Properties predicted by machine learning for possibly hypothetical materials (not calculations)

[ML-r²SCAN] ZrAl20Pd15Rh [I-4m2, No. 119]: colour CIELAB (L*) = 76.6
[ML-r²SCAN] ScTeSe [Pnma, No. 62]: colour CIELAB (L*) = 68.6
[ML-r²SCAN] YMoAl4Si2 [R-3m, No. 166]: colour CIELAB (L*) = 75.5
[ML-r²SCAN] Yb4Pd2Ga3 [C2/m]: colour CIELAB (L*) = 81.4
[ML-r²SCAN+rVV10] KPdSb [P21/c, No. 14]: colour CIELAB (L*) = 71.3
[ML-r²SCAN] Ta4HfB6 [Cmmm, No. 65]: colour CIELAB (L*) = 76.7
[ML-r²SCAN] Sc9Sn2Bi [P4/mmm, No. 123]: colour CIELAB (L*) = 73.0
[ML-r²SCAN] Sr4Li6F19 [I23, No. 197]: colour CIELAB (L*) = 30.0
[ML-r²SCAN+rVV10] BaRhAuP2 [P21/m]: colour CIELAB (L*) = 68.8
[ML-r²SCAN] ZrAs2 (zirconium diarsenide) [P4/nmm, No. 129]: colour CIELAB (L*) = 78.2
[ML-r²SCAN] Au3Cd5 [I4/mcm, No. 140]: colour CIELAB (L*) = 91.8
[ML-r²SCAN] Ta2BBi [P63/mmc, No. 194]: colour CIELAB (L*) = 76.4
[ML-r²SCAN] CrCoNiZn [F-43m]: colour CIELAB (L*) = 81.1
[ML-r²SCAN] Pt2CaIr3Ga4 [P1, No. 1]: colour CIELAB (L*) = 78.5
[ML-r²SCAN] ScAg5In [I-4m2, No. 119]: colour CIELAB (L*) = 81.2
[ML-r²SCAN] CuCo2S4 (copper cobalt sulfide) [C2/m, No. 12]: colour CIELAB (L*) = 74.6
[ML-r²SCAN] Sr2AgAu4Ge3 [P-4m2]: colour CIELAB (L*) = 80.1
[ML-r²SCAN] Nd3Cu2Zn9 [Immm, No. 71]: colour CIELAB (L*) = 81.6
[ML-r²SCAN] Hf14ScAl7CoSn15 [P4/m, No. 83]: colour CIELAB (L*) = 77.8
[ML-r²SCAN] SrNiRhIn2 [I-4m2, No. 119]: colour CIELAB (L*) = 79.5
[ML-r²SCAN] DyAgZn [Pnma]: colour CIELAB (L*) = 83.1
[ML-r²SCAN] CuPtAu7 [C2/m, No. 12]: colour CIELAB (L*) = 80.8
[ML-r²SCAN] BaS2Rh [R-3m, No. 166]: colour CIELAB (L*) = 63.1
[ML-r²SCAN] AuInYSn [Pmm2, No. 25]: colour CIELAB (L*) = 83.6